Machine-learning estimates, not calculations

rutile GeO2, In substituting for Ge paired with substitutional Si on the Ge sublattice; ML-estimated HSE06; pair binding energy at total charge -1: 0.09 eV
monoclinic Ga2O3, Cu replacing a Ga atom paired with an extra, interstitial Fe atom; ML-predicted HSE06; pair binding energy at total charge +2: 0.7 eV
Hf0.5Zr0.5O2 in hafnia's polar orthorhombic form, with Hf and Zr in alternate (001) planes, N_O substitutional defect with Y at a site normally held by Hf as its nearest neighbour; ML-HSE06; binding energy of the 0 complex: 0.23 eV
silicon, Mg on Si's site next to interstitial O; ML-HSE06; charge-neutral pair binding energy: 1.26 eV
bulk hexagonal BN, I_N-In_B pair; surrogate HSE06; binding energy for E_F pinned at the conduction band's bottom: 2.27 eV
crystalline InGaZnO4, with Ga and Zn ordered in rows, W on the In sublattice as a nearest neighbour of a single Mg atom replacing In; surrogate HSE06; binding energy, neutral complex from neutral partners: 2.88 eV
quartz (SiO2) (P3221), 1NN complex of Re on the Si sublattice with substitutional F on the O site; surrogate HSE06; equilibrium binding energy at mid-gap: 0.67 eV
monoclinic ZrO2, Ag at a site normally held by Zr with Cr at an interstitial site as its nearest neighbour; ML-predicted HSE06; complex binding energy for total charge +3: 0.84 eV